Surrogate-model predictions

| formula | symmetry | case | functional | result |
|---|---|---|---|---|
| diamond cubic Si | Fd-3m | interstitial Co next to interstitial Fe | estimated HSE06 | complex binding energy (positive means attraction) for Coᵢ⁰ + Feᵢ⁰ → (Coᵢ–Feᵢ)⁰ 0.34 eV |
| m-HfO₂ | - | Na_Hf-Nb_Hf associate | surrogate HSE06 | complex binding energy (positive means attraction) for Na_Hf⁰ + Nb_Hf¹⁺ → (Na_Hf–Nb_Hf)¹⁺ 0.23 eV |
| wurtzite GaN | - | B_Ga-Lu_Ga associate | ML-predicted HSE06 | complex binding energy (positive means attraction) for B_Ga¹⁺ + Lu_Ga⁰ → (B_Ga–Lu_Ga)¹⁺ 0.56 eV |
| alpha-quartz SiO₂ | - | Mg_Si-Sc_Si associate | ML-predicted HSE06 | complex binding energy (positive means attraction) for neutral pair from neutral constituents 2.72 eV |
| 4H-SiC | - | Niᵢ-Oᵢ associate | estimated HSE06 | complex binding energy (positive means attraction) for Niᵢ¹⁺ + Oᵢ⁰ → (Niᵢ–Oᵢ)¹⁺ 1.15 eV |
| ZnGaInO₄ | P2/m, monoclinic | Hf_Zn-Si_Ga associate, alloy in an ordered configuration | ML-estimated HSE06 | complex binding energy (positive means attraction) for neutral pair from neutral constituents -0.4 eV |
| monoclinic Ga₂O₃ | - | Cl_O-I_O associate | estimated HSE06 | complex binding energy (positive means attraction) for Cl_O¹⁺ + I_O¹⁺ → (Cl_O–I_O)²⁺ -0.2 eV |
| Ge-I | - | Hᵢ-Liᵢ associate | estimated HSE06 | complex binding energy (positive means attraction) for neutral pair from neutral constituents 1.44 eV |